# A fitted model's guesses for real and hypothetical materials (not first-principles results)

[ML-r2SCAN meta-GGA] (110) triclinic Al2 O1 Rb2 S3 surface in No. 2: ionization potential = 4.42 eV
[ML-r2SCAN meta-GGA] Cu8Ga2O11 in P-3m1, (10-12) surface: ionization potential = 5.33 eV
[ML-r2SCAN meta-GGA] Sr4CrIrO8 in Cmmm, (010) surface: ionization potential = 2.70 eV
[ML-r2SCAN meta-GGA] (11-20) trigonal Ca1 Cd1 H2 Mn2 Sb2 surface in No. 156: ionization potential = 4.48 eV
[ML-r2SCAN meta-GGA] (100) orthorhombic Mn2 O12 W5 surface in No. 19: ionization potential = 4.10 eV
[ML-DFT (PBEsol)] RbPa3O8 in R-3m, (0001) surface: ionization potential = 3.20 eV
[ML-r2SCAN meta-GGA] Na2Ag2Cu6Mg2As4S13 in I222, (100) surface: ionization potential = 5.02 eV
[ML-r2SCAN meta-GGA] (10-12) trigonal Fe1 O4 P1 surface in No. 154: ionization potential = 7.66 eV
[ML-r2SCAN meta-GGA] (010) orthorhombic Bi1 Cd1 Cs1 Te3 surface in No. 63: ionization potential = 3.17 eV
[ML-r2SCAN meta-GGA] (210) cubic Al3 As5 Ga1 Ir1 Si8 surface in No. 198: ionization potential = 5.04 eV
[ML-r2SCAN meta-GGA] (211) tetragonal Ag1 Er1 S2 surface in No. 109 (remark: 4f levels left out): ionization potential = 5.15 eV
[ML-r2SCAN+rVV10] (010) monoclinic ordered Bi2Se2.5S0.5 surface in No. 11: ionization potential = 5.44 eV